Estimates, from a fitted model

# ML-estimated volume per atom [Å³]
As₃InH₁₈S₂CO₁₄: 10.5
RbGaAs₂Se₇: 29
NiAgW2F15: 14.0
Ba₄Mg₅Ge₆: 27
Tb0.02Y0.98Ga: 24
LiH₅Br₂O₆F₄: 11.7
Cs2RuF6: 19.2
GaMoF₆: 13.0